Calculated results with some random noise added

{"compound": "Mo", "space_group": "Im-3m", "system": "Ge migration by the vacancy mechanism, bcc, on Mo's site, paired with a vacancy of Mo", "method": "approximate r2SCAN", "kinetic barrier to long-range diffusion (in all three dimensions) [eV]": 1.46}
{"compound": "4H-SiC", "system": "nearest-neighbor pair of a Si_C substitution and Si at a C site", "method": "approximate HSE06", "thermodynamic charge transition level (+2/+1) from the valence band [eV]": 0.89}
{"compound": "ZnS", "space_group": "F-43m", "system": "Al on interstitial sites in charge state +1, zinc-blende", "method": "approximate HSE06", "migration barrier (in all three dimensions) [eV]": 0.89}
{"compound": "baddeleyite (ZrO2)", "system": "Y occupying one Zr site adjacent to a single Y atom replacing Zr", "method": "approximate HSE06", "0/-2 thermodynamic level (from VBM) [eV]": 1.06}
{"compound": "zinc-blende CdTe", "system": "Ga on Cd's site next to Na on Cd's site", "method": "approximate HSE06", "binding energy (positive if they attract) (between neutral defects) [eV]": 1.54}
{"compound": "fluorite CaF2", "system": "F vacancy with the F vacancy as its nearest neighbour", "method": "approximate HSE06", "ε(0/-1) − E_V [eV]": 8.56}
{"compound": "bixbyite Y2O3", "system": "N at a site normally held by O adjacent to a single F atom replacing O", "method": "approximate HSE06", "binding energy of the 0 complex [eV]": 0.12}
{"compound": "Si2N2O", "space_group": "Cmc21", "system": "nearest-neighbour configuration of one F atom in place of a host O atom and the F-on-O substitution", "method": "approximate HSE06", "ε(+2/0) − E_V [eV]": 3.64}